Estimates, from a fitted model

# ML-estimated thermal conductivity [W m⁻¹ K⁻¹]
Nb2PtS6 = 14.2
FeBiSeO = 1.64
La0.59Y0.41S = 30.5
TiCoPb = 6.1
InAs0.03Sb0.97 = 8.5
Hf2Si3Ni = 14.2
FeAsSe3 = 3.13
Yb3Ga5O12 garnet = 5.9
S0.05Te0.95 = 1.32
Ca3.46Ho0.54Bi3 = 0.98
Cs6InTe4Cl = 0.398
Zr1.12Ni0.98As0.18Sb0.72 = 8.7
Cr1.32Sn0.68S4Cu = 1.35
Li2.3As0.6Se0.7 = 2.77
Cd2SnSe4 (Pnma) = 1.20
Rb2Ti6O13 = 2.23